Crystal  Space group  System  Theory  Remark  Result
a-SiO₂ covered by Pd₃Zr  -  -  ML-DFT (r2SCAN)  a learned potential made the glass  unrelaxed interfacial separation energy per unit area 0.7 J m⁻²
tetragonal Ge₃La₂Ni₅  P4mm, tetragonal  -  ML-DFT (r2SCAN)  -  bulk modulus B 113 GPa
cubic AlRh₂Si(110) surface  Fm3̄m, cubic  -  ML-DFT (r2SCAN)  -  r2SCAN-calculated oxygen adsorption energy ΔE_O -0.3 eV
tetragonal La₂SbZn₇  P4̄m2, tetragonal  -  ML-DFT (r2SCAN)  -  estimated VBM–CBM gap 0.0 eV
Ho2Sn2O7  Fd-3m  -  ML-r2SCANh  without LO-TO splitting  maximum zone-center phonon frequency (no LO-TO splitting) 768 cm^-1
sulphotsumoite (Bi₃STe₂)  -  -  ML-r2SCAN+rVV10  -  estimated VBM–CBM gap 0.0 eV
monoclinic CdCu₂GeSe₂Te₂(111) surface  C2, monoclinic  -  ML-DFT (r2SCAN)  -  surface formation energy 0.4 J m⁻²
Ca2ZnGa3SiIr3  Cm  -  ML-DFT (r2SCAN)  -  formation energy per atom -0.6 eV per atom
monoclinic F₅HfLi  C2/c, monoclinic  interstitial F  ML-r2SCAN with HSE06 band edges  further charges may be stable  ε(0/+1) − Ev 1.1 eV
monoclinic Ca₄N₄Si  P2₁/c, monoclinic  interstitial N  ML-r2SCAN with HSE06 band edges  further charges may be stable  ε(-1/0) − Ev 1.7 eV
Rb2ZnGeBr6  P1  -  ML-r2SCAN+rVV10  -  electron effective mass 0.7 m0
TiS₂–single-layer ZrS₂ interface  -  -  ML-r2SCAN+rVV10 with HSE06 band edges  this method failed a lab check  n-type barrier height 0.9 eV